Estimated by a model fitted to DFT

tetragonal CoPt(001)/orthorhombic LaGaO3(100) stack / ML-estimated r2SCAN+rVV10 (remark: this method failed a lab check: work of separation) / work of interfacial separation 1.99 J m⁻²
P42/mmc PtS(112) on P42/mnm MgF2(100) / ML-estimated r2SCAN+rVV10 / work of interfacial separation 0.32 J m⁻²
C40 NbGe2(10-10)/triclinic HfZrO4(101) [baddeleyite (-101)] stack / ML-estimated r2SCAN+rVV10 (remark: this method failed a lab check: work of separation) / work of interfacial separation 1.81 J m⁻²
antifluorite Ir2P(100)/palmierite-type Ba3V2O8(01-12) stack / ML-estimated r2SCAN+rVV10 (remark: this method failed a lab check: work of separation) / work of interfacial separation 1.03 J m⁻²
I4/mmm La2BiO2(101) on Cmcm ScSi(010) / ML-estimated r2SCAN+rVV10 / work of interfacial separation 1.6 J m⁻²
tetragonal Zr2Ni(110)/cubic Ir(111) stack / ML-estimated r2SCAN+rVV10 / work of interfacial separation 5.76 J m⁻²
P-3m1 BaMg2As2(0001) on R-3m KTbS2(10-11) / ML-estimated r2SCAN+rVV10 / work of interfacial separation 0.55 J m⁻²
tetragonal Y2BiO2(001)/orthorhombic CaTiO3(010) stack / ML-estimated r2SCAN+rVV10 (remark: this method failed a lab check: work of separation) / work of interfacial separation 2.93 J m⁻²
film of TiN(001) on NbC(001) / ML-estimated r2SCAN+rVV10 (remark: this method has passed no lab check, and failed one on pairs that react) / work of separation (WoS) 1.32 J m⁻²
cubic CoSi(110)/hexagonal Tc(10-10) stack / ML-estimated r2SCAN+rVV10 / work of interfacial separation 4.31 J m⁻²
hexagonal Tm(0001)/C15 LuIr2(111) stack / ML-estimated r2SCAN+rVV10 / work of interfacial separation 4.44 J m⁻²
α-W(110)/NaCl-type NaH(100) stack / ML-estimated r2SCAN+rVV10 (remark: this method failed a lab check: work of separation) / work of interfacial separation 0.87 J m⁻²
Cmcm SrSn(111) on P4/mmm CoPt(100) / ML-estimated r2SCAN+rVV10 / work of interfacial separation 2.63 J m⁻²
Im-3m Na(110) on Fm-3m SrF2(110) / ML-estimated r2SCAN+rVV10 (remark: this method failed a lab check: work of separation) / work of interfacial separation 0.44 J m⁻²
cubic La(100)/cubic CeO2(110) stack / ML-estimated r2SCAN+rVV10 (remark: this method failed a lab check: work of separation) / work of interfacial separation 2.66 J m⁻²
P6/mmm TaB2(10-12) on C2/m TiO(20-1) / ML-estimated r2SCAN+rVV10 / work of interfacial separation 3.2 J m⁻²